Approximate values: calculated results with some random noise added.

For reference, the approximate hybrid DFT (HSE06) binding energy for neutral pair from neutral constituents (> 0 is attractive) for F on O's site next to La on Zr's site in HfZrO4 (Pc, an ordered alloy) is 5.15 eV.
Q: What is the approximate hybrid DFT (HSE06) barrier to migration in the [0 0 1] direction for Ni migration by the interstitial mechanism in GeO2 (P3121, α-quartz, charge +1, unpaired electrons: 1)? A: about 0.28 eV.
With approximate r2SCAN (VASP, relaxed), the shift in the Schottky barrier for electrons for Sb_Ge at the a-Ti0.33(Si,Ge)0.67/Si0.5Ge0.5 interface (layer 3, site 4, neighbors: 1 Ti + 1 Ge + 3 Si, sample 4) is -0.21 eV.
Question: For LaOBr on Mo0.75W0.25Te2, what is the CBM of LaOBr relative to Mo0.75W0.25Te2 in approximate r2SCAN+rVV10 with HSE06 band edges? Answer: about 0.9 eV.
Next is Se_As or Se_P at the In0.5Ga0.5P/GaAs(001) interface (1.56 × 10¹⁴ atoms per square centimeter), where approximate DFT (r2SCAN) puts the dopant energy at the interface relative to that in bulk GaAs at -0.13 eV.
Evaluating the E(d = 4.33 Å) − E(nearest pair) for q = +1 (lowest found) for the vacancy-Ga pair (V(O)–Ga(Ge)) in argutite (germanium dioxide) with approximate DFT (r2SCAN) gives about 0.13 eV.
The entry for Pm-3m Ni3Si(100) on I-4 ZnAl2Se4(001) (remark: this method failed a lab check: a barrier's change between two metals on one substrate) records the approximate r2SCAN+rVV10 with HSE06 band edges n-SBH as about 0.79 eV.
For Sb_As or Sb_P at the In0.5Ga0.5As/InP(001) interface (1.43 × 10¹⁴ atoms per square centimeter), approximate DFT (r2SCAN) gives the ΔE for solute transfer (bulk InP → bulk In0.5Ga0.5As) as -0.26 eV.
Property: p-SBH; system: Pm-3m TmTl(111) on Pnma MgB4(001) (remark: this method failed a lab check: a barrier's change between two metals on one substrate; 4f levels left out); approximate r2SCAN+rVV10 with HSE06 band edges value: -0.3 eV.
In approximate DFT (r2SCAN), the ε(1+/2−) − E_v associated with the Si-C pair (Si(Hf)–C(O)) in monoclinic ordered Hf0.5Zr0.5O2 (Pc, monoclinic, chemically ordered alloy) is 2.7 eV.
In approximate r2SCAN+rVV10 with HSE06 band edges, the p-SBH associated with P-3m1 HfTe2(0001) on I41/amd TbVO4(110) (remark: this method failed a lab check: a barrier's change between two metals on one substrate; 4f levels left out) is about 4.11 eV.
In the approximate r2SCAN+rVV10 with HSE06 band edges description of monolayer BiOCl stacked on monolayer PbI2 (remark: this method failed a lab check: barrier for holes), the VBM of PbI2 relative to BiOCl is 1.1 eV.
For a R-3m GeSb2Te4(0001)/F-43m BN(110) junction, the CBM of GeSb2Te4 relative to BN expected from approximate r2SCAN+rVV10 with HSE06 band edges is -2.17 eV.
System: monolayer PtTeS stacked on monolayer Mo0.75W0.25Se2 (remark: this method failed a lab check: barrier for holes); functional: approximate r2SCAN+rVV10 with HSE06 band edges; VBM of Mo0.75W0.25Se2 relative to PtTeS: about 1.01 eV.
Using approximate DFT (r2SCAN), we find that the energy of the substitutional solute deep inside the Ge region, relative to the primary interface site for Sb in place of Ge or Si at the interface of Si0.5Ge0.5 on Ge(001) (1.55×10¹⁴ per cm²) (remark: the alloy is an ordered stand-in) is 0.1 eV.
In this work, the binding energy for neutral pair from neutral constituents (> 0 is attractive) for the F-Mg pair (F(i)–Mg(Zn)) in monoclinic IGZO (P2/m, monoclinic, chemically ordered alloy) (remark: Mg_Zn–F_i can rearrange into a lower defect; F_i can rearrange into a lower defect) at the approximate hybrid DFT (HSE06) level is 0.73 eV.
With exchange and correlation described by approximate DFT (r2SCAN), the dopant energy at the interface relative to that in bulk GaN for substitutional As on the N site at the AlN/GaN(0001) interface (2.85 × 10¹⁴ atoms per square centimeter) is 0.00 eV.
For substitutional Bi on the As site at the Al0.5Ga0.5As/GaAs(001) interface (1.56 × 10¹⁴ atoms per square centimeter), approximate DFT (r2SCAN) gives the dopant energy at the interface relative to that in bulk GaAs as about 0.01 eV.
